Q: What does ML-r²SCAN give for K$_{2}$CdGeS$_{4}$ (space group Pmn2$_{1}$, No. 31)?
A: The averaged LO-phonon energy E$_{LO}$ is 27.4 meV.